Surrogate-model predictions

## NdCd(111) [Pm$\bar{3}$m] with a Ta$_{3}$AlC$_{2}$(0001) [P6$_{3}$/mmc] overlayer
ML-estimated r²SCAN+rVV10 results
ideal work of separation (W$_{sep}$): 3.2 J m-2

## R-3m Sb(0001) on I4/mmm BaO2(001)
ML-estimated r²SCAN+rVV10 results
remark: this method failed a lab check: work of separation
ideal work of separation (W$_{sep}$): 0.4 J m-2

## cobalt monosilicide (110) [P2$_{1}$3] with a titanium(10$\bar{1}$0) [P6$_{3}$/mmc] overlayer
ML-estimated r²SCAN+rVV10 results
ideal work of separation (W$_{sep}$): 4.4 J m-2

## Pb(001) on V-ended V3Si(001) (A15 structure)
ML-estimated r²SCAN+rVV10 results
remark: this method has passed no lab check, and failed one on pairs that react
separation work: 2 J m-2